Calculated results with some random noise added

Task: estimate the approximate HSE06 result for Si on the Hf sublattice immediately neighbouring an extra Li atom between lattice sites in monoclinic HfO2.
Answer: binding energy, neutral complex from neutral partners 2.17 eV